Within ML-HSE06+SOC, the interface of InxGa1−xP (x = 0.0625) with AlP (substrate: GaAs(001)) (remark: this method failed a lab check) is found to have a VBM of the first layer relative to the second layer of 0.6 eV. Within ML-DFT-r2SCAN, BTaN2 (P4/mmm) is found to have a room-temperature resistivity of 19 uOhm cm. Cd2SnO4 (R-3) was studied in ML-r²SCAN+rVV10, where its K0 equals 92 GPa. A nickel dopant on a calcium site (NiCa) in Ca3Ta2O8 (R-3m) was studied in ML-r²SCAN with HSE06 band edges (remark: further charges may be stable), where its (0/1+) charge transition level above the VBM equals 1.2 eV. Within ML-r²SCAN+rVV10, AlGaN2 (100) (Pmc21) [wurtzite (11-20)] on La2Pd2O5 (110) (P42/m) (remark: this method failed a lab check) is found to have a work of separation (WoS) of 1.8 J m-2. A nickel dopant on an arsenic site (NiAs) in CuGeAsS (I212121) was studied in ML-DFT-HSE06 (remark: further charges may be stable), where its (1-/0) charge transition level above the VBM equals 0.2 eV. Within ML-HSE06 on a learned potential's paths, fluorine hopping between interstitial positions in CaMgF4 (Cmc21) (ion charge: -1, path: the easiest) is found to have an activation barrier for hopping of 0.2 eV. Ni/Sr site exchange in SrNi5 (P6/mmm) (charge: 0) was studied in ML-DFT-r2SCAN, where its total energy change on exchanging the positions of two nearby atoms equals 3.9 eV. Within ML-r²SCAN with HSE06 band edges, YSn3 on 4H-SiC(0001) (remark: this method failed a lab check) is found to have an n-type Schottky barrier of 1.4 eV. the interface of In0.75Ga0.25As0.875Sb0.125 with InAs1−xPx (x = 0.75) (substrate: ZnTe(110)) was studied in ML-HSE06+SOC (remark: this method failed a lab check), where its CBM of the second layer relative to the first layer equals 0.2 eV. The (100) surface of La3AlSi4 (C2/m) was studied in ML-r²SCAN+rVV10, where its work function Φ equals 3.1 eV. two-layer GaGeTe3 was studied in ML-r²SCAN+rVV10 (remark: this method failed a lab check), where its reversible work of separation per unit interface area equals 0.27 J m-2. Within ML-r²SCAN with HSE06 band edges, a platinum dopant on a germanium site (PtGe) in Ag4HgGe2S7 (Cc) (remark: further charges may be stable) is found to have a (1-/0) charge transition level above the VBM of 1.1 eV. KLaGe (Pnma) was studied in ML-DFT-r2SCAN, where its high-frequency dielectric constant ε∞ equals 13. Within ML-r²SCAN with HSE06 band edges, Co on Hf's site in HfZrO4 (P-1) (remark: further charges may be stable) is found to have a (1-/0) charge transition level above the VBM of 1.3 eV. Within ML-r²SCAN with hybrid band edges, amorphous Ge2Nd2O7 in contact with 4H-SiC (remark: a learned potential made the glass; this method failed a lab check; 4f levels left out) is found to have a CBM of the insulator relative to the semiconductor of 0.4 eV. RbH3P2O6 (P-1) was studied in ML-r²SCANh, where its high-frequency dielectric constant ε∞ equals 2.3. Within an ML model of a dielectric-dependent hybrid+SOC, the interface of KNbO3 with PbSnO3 (substrate: PrScO3(001)) (remark: this method failed a lab check) is found to have a VBM of the first layer relative to the second layer of -0.3 eV. A beryllium dopant on a niobium site (BeNb) in NbS2Br2 (C2/m) was studied in an ML model of the study of a defect (r²SCAN+rVV10, against HSE06's band edges) (remark: further charges may be stable), where its formation energy of the defect with the Fermi level at mid-gap, under growth conditions that favour it equals 1.3 eV. K on Ba's site in LiBaAs (P-6m2) was studied in ML-DFT-HSE06 (remark: further charges may be stable), where its (1-/0) charge transition level above the VBM equals 0.0 eV. Within ML-r²SCAN+rVV10 with HSE06 band edges, Mo (110)/GaN (11−20) (wurtzite structure) is found to have an n-type Schottky barrier of 1.0 eV. Within ML-r²SCAN with HSE06 band edges, an Y3Au2/AlN (000-1) stack (remark: this method failed a lab check) is found to have an n-type Schottky barrier of 2.1 eV. Within ML-DFT-HSE06, K3Hg3As2O8 (C2/m) is found to have a high-frequency dielectric constant ε∞ of 3.4. the interface of InxGa1−xAs (x = 0.5) with Cd0.6875Mg0.3125S0.75Te0.25 (substrate: InP(001)) was studied in ML-HSE06+SOC (remark: this method failed a lab check), where its CBM of the second layer relative to the first layer equals 0.4 eV.